According to ML-r²SCAN+rVV10, Li2TlBiBr6 in No. 148 has an electron effective mass of 0.77 m_e.
At the ML-r²SCAN+rVV10 level, Ta3Fe4CuNiTe9 in P21/m shows a Drude plasma frequency of 1.08 eV.
At the ML-r²SCAN+U level, LaCoIrO6 in No. 149 shows a G-modulus of 53 GPa.
At the ML-HSEsol level, Hf4Ni4Ga2SbAs in No. 82 shows an optical dielectric constant of 17.7.